Machine-learning estimates, not calculations

R-3m PtCoO2(0001)/R-3m Ba3Nb2O8(0001) by surrogate r2SCAN+rVV10 (remark: this method failed a lab check: work of separation) → work of separation 0.85 J/m²
I4/mmm ZrH2(101) on P6/mmm SrAg5(10-10) by surrogate r2SCAN+rVV10 → work of separation 1.53 J/m²
Pm-3m NdZn(100) on Fddd TiGe2(010) by surrogate r2SCAN+rVV10 → work of separation 2.56 J/m²
Fd-3m LiGa(110)/Pnma lanthanum yttrium oxide (100) by surrogate r2SCAN+rVV10 (remark: this method failed a lab check: work of separation) → work of separation 1.24 J/m²
P-6m2 WN(0001) on Fm-3m TaN(100) by surrogate r2SCAN+rVV10 → work of separation 5.15 J/m²
I4/mcm pentavanadium trisilicide (110)/Fm-3m sodium fluoride (100) by surrogate r2SCAN+rVV10 (remark: this method failed a lab check: work of separation) → work of separation 0.97 J/m²
P6/mmm scandium diboride (0001)/P3_121 germanium dioxide (10-10) by surrogate r2SCAN+rVV10 (remark: this method failed a lab check: work of separation) → work of separation 4.59 J/m²
Fm-3m YSb(100) on Pnma Cs2S(001) by surrogate r2SCAN+rVV10 (remark: this method failed a lab check: work of separation) → work of separation 0.5 J/m²
P-3m1 silicon ditelluride (0001)/P2_1/c arsenic trisulfide (010) by surrogate r2SCAN+rVV10 (remark: this method failed a lab check: work of separation) → work of separation 0.22 J/m²
Pm-3m LaPb3(100)/Cmcm thallium iodide (001) by surrogate r2SCAN+rVV10 (remark: this method failed a lab check: work of separation) → work of separation 0.7 J/m²
P6/mmm HfB2(0001) on Cmcm BaPdS2(110) by surrogate r2SCAN+rVV10 (remark: this method failed a lab check: work of separation) → work of separation 3.2 J/m²
Pm-3m LiTl(111)/Fm-3m palladium(100) by surrogate r2SCAN+rVV10 → work of separation 2.96 J/m²